# Machine-learning estimates for real and hypothetical materials (not first-principles results)

When SrPdAs2O8 in C2/m, no. 12 is calculated with ML-r2SCAN+U, the hole mass is 3.15 m_e.